Surrogate-model predictions (not calculations).

With ML-r²SCAN with hybrid band edges, we obtain for amorphous Nb0.6Hf0.4O2.3 on GaAs (remark: a learned potential made the glass; this method failed a lab check) an electron tunneling barrier of 0.87 eV.
Calculations on the Ga<sub>0.9</sub>Ta<sub>0.1</sub>O<sub>1.6</sub>/Si interface with ML-r²SCAN with hybrid band edges (remark: a learned potential made the glass; this method failed a lab check) yield an electron tunneling barrier of -0.26 eV.
With ML-r²SCAN with hybrid band edges, we obtain for the Mg<sub>2</sub>Tb<sub>2</sub>O<sub>5</sub>/Ge interface (remark: a learned potential made the glass; this method failed a lab check; 4f levels left out) an electron tunneling barrier of 2.49 eV.
Calculations on amorphous Be0.6Nb0.4O1.16N0.29 on GaN with ML-r²SCAN with hybrid band edges (remark: a learned potential made the glass; this method failed a lab check) yield an electron tunneling barrier of 0.72 eV.
Calculations on the Zr<sub>0.8</sub>La<sub>0.2</sub>O<sub>1.9</sub>/GaP interface with ML-r²SCAN with hybrid band edges (remark: a learned potential made the glass; this method failed a lab check) yield an electron tunneling barrier of 1.08 eV.
With ML-r²SCAN with hybrid band edges, we obtain for amorphous Ta0.7Zr0.3O2.35 on Si (remark: a learned potential made the glass; this method failed a lab check) an electron tunneling barrier of 0.74 eV.
With ML-r²SCAN with hybrid band edges, we obtain for the NbPrO<sub>4</sub>/GaN interface (remark: a learned potential made the glass; this method failed a lab check; 4f levels left out) an electron tunneling barrier of 1.30 eV.
Calculations on the Er<sub>2</sub>Ti<sub>2</sub>O<sub>7</sub>/GaN interface with ML-r²SCAN with hybrid band edges (remark: a learned potential made the glass; this method failed a lab check; 4f levels left out) yield an electron tunneling barrier of 1.03 eV.